Formula; Symmetry; System; Functional; Remark; Result
Zn; P63/mmc; dilute W solute; ML-r2SCAN+rVV10; -; solution enthalpy referenced to the pure solute element 2.30 eV
BeCo on Ga2AsP(001); -; -; ML-r2SCAN with HSE06 band edges; this method failed a lab check; electron barrier height 1.04 eV